Please note that all values here are machine-learned estimates of the indicated method's results, not actual calculations or measurements. Some random noise has been added.

The ML-estimated HSE06 data give the interstitial trapping energy (energy before capture minus energy after, neutral charge states throughout) for the vacancy-dopant cluster Sb3V in diamond cubic silicon (Fd3̄m) with an extra gold atom between lattice sites attached as about 3.5 eV.
Property: interfacial work of separation; system: an overlayer of Co(0001) on bixbyite-structured Y2O3(110) with a sheet density of 6.3e14 oxygen atoms per cm² at the buried interface (remark: this method failed a lab check: a work of adhesion's change between two substrates); ML-estimated r2SCAN+rVV10 value: about 1.1 J m⁻².
This section concerns a layer of Pt(001) on a substrate of HfO2(101) (tetragonal zirconia type) with hydrogen at 0.20 monolayer coverage sandwiched between them (remark: not checked against measurements), whose relaxed separation work (lower of the values for leaving the impurity on the film or on the substrate) in ML-estimated r2SCAN is 0.68 J m⁻².
With the ML-estimated HSE06 functional, the binding energy (positive if they attract) (between neutral defects) for the Mn_{i}–Pd_{i} pair in Si works out to 1.2 eV.
Density functional theory with ML-estimated HSE06 puts the interstitial-to-cluster binding energy for α-Ge containing the platinum interstitial attached to the vacancy-centred Mg2V cluster (remark: all defects neutral) at about 2.43 eV.
Result for the vacancy-dopant cluster C3AlV in diamond cubic Si (Fd-3m), ML-estimated HSE06 level, total complex binding energy (summed formation energies of the neutral constituents minus that of the neutral cluster): 2.1 eV.
ML-estimated HSE06 binding energy (positive if they attract) (between neutral defects) for Re on Ge's site next to interstitial Cu in diamond-cubic Ge (Fd-3m): about 1.85 eV.
Note on Rh(111) on zircon-structured ZrSiO4(100) with 10.1 carbon atoms per square nanometre where the two meet (remark: not checked against measurements): work of separation (relaxed, with the impurity staying on whichever surface gives the lower energy) with ML-estimated r2SCAN is about 0.00 J m⁻².
Evaluating the relaxed work of separation (cost per unit area of detaching the film, with the impurity on the more favourable face) for Sn(100) deposited over 7.9e14 atoms/cm² of oxygen on anti-anatase-structured Mo2N(101) (remark: this method has passed no lab check, and failed one on pairs that react) with ML-estimated r2SCAN+rVV10 gives 1.3 J m⁻².
Note on a single chlorine interstitial attached to a vacancy whose nearest neighbours include three S in diamond cubic Si (Fd-3m) (remark: all defects neutral): stepwise interstitial binding energy with ML-estimated HSE06 is 4.2 eV.
ML-estimated HSE06 puts the incremental binding energy (separate cluster and interstitial minus the combined complex, all neutral) for a vacancy with two Bi on neighbouring lattice sites in diamond cubic Si (Fd-3m) after capturing interstitial lithium at 0.8 eV.
Note on substitutional beryllium at the junction of Ga and Si(111) (remark: an idealized interface): interface segregation energy with ML-estimated r2SCAN is about -0.7 eV.
Our ML-estimated HSE06 estimate of the E_bind for neutral defects (positive if bound) for the Hᵢ–Ba_Ge center in α-quartz germanium(IV) oxide is about 5.3 eV.
For reference, the ML-estimated HSE06 binding energy of the complex (energy released on pairing) for neutral defects for the Y_Zn–La_Zn complex in ZnO is about 0.4 eV.
